# Neural-network predictions for possibly hypothetical materials (not calculations)

ML-HSE06, on the structure from r2SCAN+U run on orthorhombic Mg2MnZrO5 [Ima2] finished: optical dielectric constant = 3.58
ML-r²SCAN run on triclinic Zr2SnO6 [P1] finished: effective mass of holes = 4.1 m₀
ML-GGA-PBEsol run on Sc3Rh2Se [Immm] finished: room-temperature resistivity = 24.1 μΩ·cm
ML-r²SCAN run on Mg2O(CN2) [R-3m] finished: optical dielectric constant = 3.16
ML-r2SCAN+rVV10 run on amorphous Si51Mo24Sr14Al11 oxide (remark: a learned potential made the glass) finished: formation energy relative to the pure elements = -2.89 eV atom⁻¹
ML-r2SCAN+rVV10 run on tetragonal PbClF(001)/tetragonal NdOBr(001) stack (remark: this method failed a lab check) finished: work per unit area to separate the interface into two free surfaces = 0.37 J/m2
ML-r2SCAN+rVV10 run on amorphous Y58Al42 oxide (remark: a learned potential made the glass) finished: density (d) = 4.41 g/cm3
ML-HSE06 with spin-orbit coupling where it matters, over all directions run on CaIn2P2 [P63/mmc], carriers: electrons finished: electron effective mass m* = 0.276 m₀
ML-r²SCAN run on tetragonal ordered LiIn0.5Ga0.5Se2 [I-4] finished: B0 = 35.9 GPa
ML-r2SCAN+rVV10 with HSE06 band edges run on monoclinic InSbSe [Cm], Au replacing Se (Au_Se), in the growth that favours it most (remark: further charges may be stable) finished: midgap formation energy = 1.22 eV
ML-r2SCAN with HSE06 band edges run on interface between MoB and 4H-SiC(000-1) (remark: this method failed a lab check) finished: electron barrier height = 1.24 eV
ML-r²SCAN run on monoclinic Be3RaPd2 [C2/m] finished: predicted band gap = 0.00 eV
ML-HSE run on orthorhombic ordered Cd0.5Zn0.5Se [Pmn21], Ba replacing Cd (Ba_Cd) (remark: further charges may be stable) finished: transition level ε(+/0) measured from the VBM = 0.01 eV
ML-r²SCAN run on largely disordered Tl3Hf on amorphous Al2O3 (remark: a learned potential made the glass) finished: work of separation with slabs frozen at the interface geometry = 1.16 J/m2
ML-HSE run on orthorhombic ScAlSiO5 [Pnnm], (010)-oriented surface, from the bulk band edges finished: ionization potential = 9.52 eV
ML-r²SCAN run on LiNi2NbTe2 [P63/mmc] finished: B0 = 67 GPa
ML-r2SCAN+rVV10 with HSE06 band edges run on Sb(0001)/phosphorene monolayer (remark: this method failed a lab check) finished: electron barrier height = 0.54 eV
ML-r²SCAN run on Hf3TaFe4 [Im-3m] finished: predicted band gap = 0.00 eV
ML-PBEsol+SOC run on YCu2 [Fd-3m] finished: room-temperature resistivity = 29.9 μΩ·cm
ML-r²SCAN run on amorphous Ge0.53Se0.41As0.06 (remark: a learned potential made the glass) finished: zero-frequency dielectric constant = 21.0
ML-r2SCAN+rVV10 run on caoxite (CaC2O4·3H2O) finished: electron effective mass m* = 8.5 m₀
ML-r²SCAN run on cubic HoIr2 [Fd-3m], (100)-oriented surface finished: surface energy per unit area = 2.18 J/m2
ML-r2SCAN+rVV10 with HSE06 band edges run on F-43m InAs(110) on P63/mmc MoS2(0001), fit 2 finished: valence-band edge of InAs above that of MoS2 = 0.49 eV
ML-r²SCAN run on orthorhombic ScCoMo3 [Pnma] finished: predicted band gap = 0.00 eV
ML-r²SCAN run on monoclinic VNiBr6 [C2/m] finished: electron effective mass m* = 3.4 m₀
ML-r2SCAN+rVV10 with HSE06 band edges run on Im-3m Fe(100) on Pm-3m SrTiO3(100) (remark: this method failed a lab check) finished: electron barrier height = 0.55 eV
ML-r²SCAN run on interface between Ti4P3 and AlGaN2(0001) finished: interfacial energy σ = 0.35 J/m2
ML-r²SCAN run on monoclinic Ni2Pd3Au [Cm] finished: plasma frequency = 4.96 eV
ML-r2SCAN+rVV10 run on C28H16Cu2F8N2O10 [P-1], (1-11) surface finished: ionization potential = 5.89 eV
ML-r2SCAN+rVV10 run on monolayer MoSSe (Se side down) on MoSi2(110) finished: unrelaxed interfacial cleavage energy = 0.77 J/m2
ML-r²SCAN run on hexagonal Zr2CuS [P63/mmc], (10-10)-oriented surface finished: surface energy per unit area = 1.17 J/m2
ML-r²SCAN run on IrSi3 on amorphous SiO2 (remark: a learned potential made the glass; this method failed a lab check) finished: effective workfunction Φ_eff = 4.26 eV